Estimates, from a fitted model

For each compound: ML-estimated band-gap energy [eV]; ML-estimated melting point [K]; ML-estimated volume per atom [Å^3]; ML-estimated Debye temperature [K]
Tl0.9Cs0.1PbI3 (Cmcm) = 2.2 635 41.4 98.6
Ba1 C1 Cs1 F1 O3 = 6.1 1262 18.78 240
Ba1 Ge1 P2 = 1.5 1405 25.8 270
Na0.6K0.4Ag2PS4 = 2.9 964 22.0 228
Cs2YAgI6 = 3.3 928 42.9 112
Co2CrAl3O8 = 3.2 2161 9.70 691
Pr0.57Lu0.43VO4 = 3.4 1967 13.93 389
Ba5In4Te4S6.44Se0.56 = 2.1 1266 31.4 182